Machine-learning estimates, not calculations

{"formula": "sinoite (Si2N2O)", "case": "complex of a silver atom occupying a silicon site and magnesium at a silicon site", "xc": "ML-HSE06", "remark": "shallow levels aren't counted", "transition level above valence band (-1/-2) [eV]": 2.07}
{"formula": "cubic BAs", "case": "substitutional Li on the B site and Mg on the B sublattice on neighbouring sites", "xc": "ML-HSE06", "remark": "shallow levels aren't counted", "0/-1 level, VBM-referenced [eV]": 0.28}
{"formula": "α-GaN", "case": "Na substituting for Ga next to the Ca-on-Ga substitution", "xc": "ML-HSE06", "remark": "shallow levels aren't counted", "transition level for -1/-2 relative to the VBM [eV]": 1.15}
{"formula": "diamond-cubic Ge", "sg": "Fd-3m", "case": "Te on the Ge site paired with a Li atom at an interstitial site", "xc": "ML-estimated HSE06", "remark": "shallow levels aren't counted", "transition level above valence band (+3/+1) [eV]": 0.44}
{"formula": "hafnon, HfSiO4", "case": "B on the Si sublattice adjacent to one C atom in an interstitial position", "xc": "surrogate HSE06", "remark": "shallow levels aren't counted", "0/-1 thermodynamic level (from VBM) [eV]": 4.46}
{"formula": "2H-MoS2", "case": "one Be atom in place of a host Mo atom with Se substituting for S as its nearest neighbour", "xc": "estimated HSE06", "remark": "shallow levels aren't counted", "transition level above valence band (-1/-2) [eV]": 0.61}
{"formula": "CaF2", "sg": "Fm-3m", "case": "Ti on Ca's site next to interstitial Li", "xc": "ML-HSE06", "remark": "shallow levels aren't counted", "+3/+2 charge-state transition energy above the VBM [eV]": 3.87}
{"formula": "α-quartz SiO2", "sg": "P3221", "case": "complex of an extra Li atom between lattice sites and a single As atom replacing Si at nearest-neighbour separation", "xc": "ML-estimated HSE06", "remark": "shallow levels aren't counted", "position of the +2/+1 level above the VBM [eV]": 2.83}
{"formula": "β-Ga2O3", "case": "lithium in place of one gallium atom paired with an oxygen interstitial", "xc": "ML-predicted HSE06", "remark": "shallow levels aren't counted", "ε(-1/-2) referenced to the valence band edge [eV]": 2.6}
{"formula": "monoclinic ZrO2", "case": "nearest-neighbour pair of Mg on the Zr sublattice and the Co interstitial", "xc": "ML-predicted HSE06", "remark": "shallow levels aren't counted", "ε(-1/-2) referenced to the valence band edge [eV]": 4.35}
{"formula": "wurtzite AlN", "sg": "P63mc", "case": "Si substituting for Al with Zn substituting for Al as its nearest neighbour", "xc": "surrogate HSE06", "remark": "shallow levels aren't counted", "transition level above valence band (+1/0) [eV]": 0.41}
{"formula": "corundum (Al2O3)", "case": "Fe on Al's site next to Fe on Al's site", "xc": "estimated HSE06", "remark": "shallow levels aren't counted", "ε(-3/-4) referenced to the valence band edge [eV]": 7.97}
{"formula": "monoclinic HfO2", "case": "interstitial Fe next to interstitial Li", "xc": "ML-predicted HSE06", "remark": "shallow levels aren't counted", "transition level for +1/-1 relative to the VBM [eV]": 5.19}
{"formula": "Hf0.5Zr0.5O2 in hafnia's polar orthorhombic form, with Hf and Zr in alternate (001) planes", "case": "single Li atom replacing Hf and a single S atom replacing O side by side", "xc": "estimated HSE06", "remark": "shallow levels aren't counted", "thermodynamic charge transition level (-1/-3) from the valence band [eV]": 2.94}
{"formula": "silicon", "case": "Cl_i-Ni_i complex", "xc": "ML-estimated HSE06", "remark": "shallow levels aren't counted", "position of the +1/0 level above the VBM [eV]": 1.02}
{"formula": "InGaZnO4", "sg": "P2/m", "case": "substitutional As on the O site adjacent to Na at a site normally held by In, an ordered alloy", "xc": "ML-HSE06", "remark": "shallow levels aren't counted", "location of ε(+4/+3) above the valence band edge [eV]": 0.76}
{"formula": "ZrSiO4", "sg": "I41/amd", "case": "La_Zr-Mn_Si pair", "xc": "ML-HSE06", "remark": "shallow levels aren't counted", "+1/0 ionization level above the VBM [eV]": 0.98}
{"formula": "h-BN", "sg": "P63/mmc", "case": "complex of Si in place of one B atom and an extra, interstitial Cl atom", "xc": "ML-predicted HSE06", "remark": "shallow levels aren't counted", "ε(0/-2) referenced to the valence band edge [eV]": 4.81}
{"formula": "diamond", "case": "Mg_C-K_i complex", "xc": "estimated HSE06", "remark": "shallow levels aren't counted", "ε(0/-1) above the valence band maximum [eV]": 2.42}
{"formula": "3C-SiC", "case": "first-neighbour pair formed by a vacant C site and the Sb_Si substitutional defect", "xc": "estimated HSE06", "remark": "shallow levels aren't counted", "+2/+1 level relative to the VBM [eV]": 0.96}
{"formula": "alpha-quartz GeO2", "sg": "P3121", "case": "1NN complex of Ti substituting for Ge with Ga at a site normally held by O", "xc": "ML-predicted HSE06", "remark": "shallow levels aren't counted", "transition level above valence band (+3/+1) [eV]": 2.21}
{"formula": "zinc-blende GaAs", "sg": "F-43m", "case": "one Hf atom in place of a host Ga atom immediately neighbouring substitutional Ga on the As site", "xc": "surrogate HSE06", "remark": "shallow levels aren't counted", "position of the +1/0 level above the VBM [eV]": 0.16}
{"formula": "wurtzite BeO", "case": "nearest-neighbor pair of a Ga_Be substitution and a C atom occupying an O site", "xc": "surrogate HSE06", "remark": "shallow levels aren't counted", "+1/0 level relative to the VBM [eV]": 2.95}
{"formula": "C-type Y2O3", "case": "As_O-Ge_Y complex", "xc": "ML-estimated HSE06", "remark": "shallow levels aren't counted", "ε(+6/+4) − E_V [eV]": 0.6}